Surrogate-model predictions

{"formula": "c-Si", "case": "Cr-P pair (Cr_i–P_Si)", "xc": "ML-predicted HSE06", "binding energy (positive if they attract) (P_Si(+1) + Cr_i(+1) → P_Si–Cr_i(+2)) [eV]": -0.44}
{"formula": "hafnon (HfO4Si)", "case": "K-B pair (KSi–BHf)", "xc": "ML-predicted HSE06", "remark": "shallow levels aren't counted", "transition level above valence band (-3/-4) [eV]": 3.69}
{"formula": "tetragonal O3SrTi", "case": "Si-La pair (SiSr–LaSr)", "xc": "ML-HSE06", "binding energy (positive if they attract) (La_Sr(+1) + Si_Sr(+2) → La_Sr–Si_Sr(+3)) [eV]": -0.03}
{"formula": "low quartz (O2Si)", "case": "C-Fe pair (C_i–Fe_Si)", "xc": "ML-HSE06", "remark": "shallow levels aren't counted", "transition level above valence band (-2/-3) [eV]": 6.66}
{"formula": "h-BN", "sg": "P63/mmc", "case": "interstitial Cr next to interstitial Fe", "xc": "estimated HSE06", "binding energy (positive if they attract) (Cr_i(-1) + Fe_i(0) → Cr_i–Fe_i(-1)) [eV]": 2.35}
{"formula": "monoclinic HfO2", "case": "Ti-Mo pair (TiHf–MoHf)", "xc": "surrogate HSE06", "binding energy (positive if they attract) (Mo_Hf(+1) + Ti_Hf(0) → Mo_Hf–Ti_Hf(+1)) [eV]": 0.07}
{"formula": "rutile O2Ti", "sg": "P4_2/mnm", "case": "H-Zn pair (H_i–Zn_Ti)", "xc": "surrogate HSE06", "binding energy (positive if they attract) (Fermi level at mid-gap) [eV]": 0.28}
{"formula": "orthorhombic N2OSi2", "case": "migration of the vanadium interstitial, +1 charge state", "xc": "ML-predicted r2SCAN", "migration barrier [eV]": 0.51}
{"formula": "wurtzite BeO", "sg": "P6_3mc", "case": "vacancy-As pair (VBe–AsBe)", "xc": "estimated HSE06", "binding energy (positive if they attract) (As_Be(+3) + v_Be(-2) → As_Be–v_Be(+1)) [eV]": 3.91}
{"formula": "tetragonal O4SiZr", "sg": "I4_1/amd", "case": "Ti-Te pair (TiSi–TeO)", "xc": "estimated HSE06", "remark": "shallow levels aren't counted", "transition level below conduction band (0/-1) [eV]": 1.58}
{"formula": "3C-CSi", "case": "diffusion of Si-site Sn via Si vacancies, +2 charge state", "xc": "ML-estimated r2SCAN", "migration barrier [eV]": 7.17}
{"formula": "alpha-Al2O3", "sg": "R-3c", "case": "Sn-As pair (SnAl–AsO)", "xc": "ML-HSE06", "binding energy (positive if they attract) (As_O(0) + Sn_Al(+1) → As_O–Sn_Al(+1)) [eV]": 0.58}
{"formula": "bcc Ta", "case": "diffusion of Ta-site B via Ta vacancies", "xc": "ML-estimated r2SCAN", "migration barrier [eV]": 1.19}
{"formula": "wurtzite AlN", "sg": "P63mc", "case": "As on N's site next to Zr on Al's site", "xc": "ML-estimated HSE06", "binding energy (positive if they attract) (between neutral defects) [eV]": 0.41}
{"formula": "ZrO2", "sg": "P42/nmc", "case": "B migration by the interstitial mechanism, tetragonal, charge +1", "xc": "surrogate HSE06", "migration barrier [eV]": 1.37}
{"formula": "beta-Si3N4", "sg": "P63/m", "case": "P on N's site next to interstitial H", "xc": "surrogate HSE06", "binding energy (positive if they attract) (Fermi level at the valence band's top) [eV]": -0.85}
{"formula": "tungstenite (S2W)", "sg": "P6_3/mmc", "case": "Si-Re pair (SiW–ReW)", "xc": "ML-estimated HSE06", "remark": "shallow levels aren't counted", "transition level above valence band (0/-1) [eV]": 0.23}
{"formula": "2H-MoS2", "case": "Ti-Mo pair (TiMo–MoS)", "xc": "ML-HSE06", "binding energy (positive if they attract) (Mo_S(+1) + Ti_Mo(0) → Mo_S–Ti_Mo(+1)) [eV]": 0.89}
{"formula": "rhombohedral FOY", "case": "migration of the Sr interstitial, +2 charge state", "xc": "ML-estimated r2SCAN", "migration barrier [eV]": 1.84}
{"formula": "rhombohedral AlLaO3", "case": "migration of the vanadium interstitial, +2 charge state", "xc": "ML-r2SCAN", "migration barrier [eV]": 2.32}
{"formula": "tetragonal GeO2", "case": "Ga-B pair (GaGe–BGe)", "xc": "ML-HSE06", "binding energy (positive if they attract) (B_Ge(0) + Ga_Ge(0) → B_Ge–Ga_Ge(0)) [eV]": 0.92}
{"formula": "zinc-blende AlAs", "case": "migration of the W interstitial, neutral", "xc": "ML-r2SCAN", "migration barrier [eV]": 1.56}
{"formula": "diamond-cubic Ge", "sg": "Fd-3m", "case": "In on Ge's site next to interstitial Ni", "xc": "ML-HSE06", "binding energy (positive if they attract) (In_Ge(-1) + Ni_i(0) → In_Ge–Ni_i(-1)) [eV]": 0.08}
{"formula": "zinc-blende TeZn", "case": "migration of the As interstitial, neutral", "xc": "ML-estimated r2SCAN", "migration barrier [eV]": 0.49}